# Learned estimates of DFT results for real and hypothetical materials (not first-principles results)

| Formula | Space group | Theory | Static dielectric constant |
|---|---|---|---|
| Ac$_{2}$AlLuO$_{6}$ | C222$_{1}$ | ML-DFT-r2SCAN | 29.5 |
| B$_{2}$Ba$_{2}$NiO$_{6}$ | Imm2 | ML-r2SCAN+U and PBEsol+U | 10.6 |
| Gd2H4Se | C2 | ML-r2SCAN and r2SCAN+rVV10 | 15.8 |
| C$_{10}$H$_{18}$N$_{8}$NiO$_{2}$ | P$\bar{1}$ | ML-r2SCAN and r2SCAN+rVV10 | 3.71 |
| BiCu$_{2}$InNa$_{2}$S$_{8}$Sb$_{2}$ | Pmn2$_{1}$ | ML-DFT-r2SCAN | 25.5 |
| Al$_{4}$Na$_{4}$Nb$_{4}$O$_{25}$Ti$_{2}$W | P1 | ML-DFT-r2SCAN | 29.3 |
| PdS$_{32}$Ti$_{15}$ | R3m | ML-r2SCAN and r2SCAN+rVV10 | 58.2 |
| Ba$_{2}$H$_{7}$O$_{7}$Tl | C2/c | ML-DFT-r2SCAN | 11.2 |
| Al$_{2}$CaS$_{2}$Te$_{2}$ | P$\bar{1}$ | ML-DFT-r2SCAN | 11.9 |
| BaCdNF | P4/nmm | ML-DFT-r2SCAN | 25.1 |
| Cs$_{2}$S$_{4}$TiZn | Fddd | ML-DFT-r2SCAN | 7.3 |
| HgRb$_{2}$Se$_{4}$Sn | I$\bar{4}$2m | ML-r2SCAN and r2SCAN+rVV10 | 9.7 |
| SrBe4O5 | C2 | ML-DFT-r2SCAN | 9.6 |
| Mg3Ti2VN6 | P-1 | ML-r2SCANh | 69 |
| Lu$_{3}$NiO$_{6}$ | P$\bar{1}$ | ML-DFT-r2SCAN | 16.8 |
| CdCl$_{6}$Cs$_{2}$Mn | Fm$\bar{3}$m | ML-r2SCAN+U and HSE06 | 8.7 |